Calculated results with some random noise added

Calculations on Fe migration by the interstitial mechanism in ZnO (P63mc) (wurtzite, charge +2, unpaired electrons: 4) with approximate HSE06 hybrid DFT yield a migration barrier (within the (0 0 1) plane) of 0.96 eV.
With approximate r2SCAN meta-GGA, we obtain for H migration by the interstitial mechanism in GaSb (F-43m) (zinc-blende, charge +1) a migration barrier (in all three dimensions) of 0.01 eV.
Calculations on Zn migration by the interstitial mechanism in La2O3 (P-3m1) (hexagonal, charge +2) with approximate r2SCAN meta-GGA (remark: The lowest form's or the saddle's largest moves, in the smaller cell and then in HSE06, add up to over 0.8 Å, so HSE06's value is less sure) yield a migration barrier (within the (0 0 1) plane) of 0.28 eV.
With approximate HSE06 hybrid DFT, we obtain for migration of the Sb interstitial in ZnTe (q = -1) (remark: The final single points moved r2SCAN's barrier by +0.14 eV, so it depends on the k-points, or on which electronic state a run finds) a migration barrier (in all three dimensions) of 0.6 eV.
With approximate HSE06 hybrid DFT, we obtain for migration of the C interstitial in AlAs (q = -2) a migration barrier (in all three dimensions) of 1.05 eV.
With approximate r2SCAN meta-GGA, we obtain for migration of the Pd interstitial in polar orthorhombic HfO2 (q = 0) a migration barrier (along [0 0 1]) of 1.29 eV.
With approximate r2SCAN meta-GGA, we obtain for V(Ti)-mediated Ge(Ti) diffusion in C54 TiSi2 a migration barrier (along [1 0 -1]) of 3.57 eV.
Calculations on migration of the Zn interstitial in ordered ferroelectric HfZrO4 (q = 0) with approximate r2SCAN meta-GGA yield a migration barrier (along [1 0 0]) of 1.57 eV.
Calculations on N migration by the interstitial mechanism in GeO2 (P42/mnm) (rutile, charge -1) with approximate r2SCAN meta-GGA yield a migration barrier (in all three dimensions) of 2.34 eV.
Calculations on migration of the Co interstitial in fluorite-type CaF2 (q = +2, unpaired electrons: 3) with approximate HSE06 hybrid DFT (remark: By the program's test, r2SCAN's top is a crossing of two electronic states, and not a smooth saddle) yield a migration barrier (in all three dimensions) of 2.8 eV.
Calculations on migration of the Cu interstitial in rhombohedral LiTaO3 (q = +2, unpaired electrons: 1) with approximate HSE06 hybrid DFT yield a migration barrier (within the (0 0 1) plane) of 0.98 eV.
With approximate r2SCAN meta-GGA, we obtain for Br migration by the interstitial mechanism in SrTiO3 (I4/mcm) (tetragonal, charge +1) (remark: The lowest form's or the saddle's largest moves, in the smaller cell and then in HSE06, add up to over 0.8 Å, so HSE06's value is less sure) a migration barrier (in all three dimensions) of 1.42 eV.